# Properties predicted by machine learning (not calculations)

With ML-r²SCAN, we obtain for Ca3Cd3V2MoO14 (space group #150) a shear modulus of 21.5 GPa. With ML-r²SCAN, we obtain for RbAs31O48 (space group #146) a shear modulus of 12.2 GPa. With ML-HSE06 + SOC, we obtain for InAs0.625Sb0.375/In0.625Ga0.375As0.9375P0.0625 on GaSb(001) (remark: this method failed a lab check) a hole barrier from the first layer into the second of 0.28 eV. With ML-r²SCAN, we obtain for amorphous Si76Ca24 oxide (remark: a learned potential made the glass) a static dielectric constant of 5.97. Calculations on Nb12Cu3La(311) (space group #202) with ML-r²SCAN yield a surface energy of 1.93 J/m². With ML-r²SCAN+U+rVV10, we obtain for the (001) surface of CsRbLiFeAs2O8 (space group P-1) an ionization energy of 5.32 eV. With ML-r²SCAN, we obtain for YNaSeS (space group #2) an electron effective mass of 0.60 electron masses. Calculations on Zr5Te4 deposited on BeTe(001) with ML-r²SCAN yield an interface energy of 0.31 J/m². Calculations on SrSmGaO4 (space group Pna21) with ML-r²SCAN (remark: 4f levels left out) yield an estimated band gap of 4.42 eV. Calculations on Ho on Ca's site in Ca4AuSb3 (space group P212121) with ML-HSE06 (remark: further charges may be stable; 4f levels left out) yield a transition level above valence band (0/-1) of 0.80 eV. With ML-r²SCAN, we obtain for a dilute Cu impurity in hafnium (space group #194) a heat of solution from its element of 0.66 eV. Calculations on the AgNbO3–Ba0.5Sr0.5Zr0.5Ge0.5O3 heterointerface, strained to SrTiO3 (001) with an ML model of a dielectric-dependent hybrid + SOC (remark: this method failed a lab check) yield a hole barrier from the first layer into the second of 1.23 eV.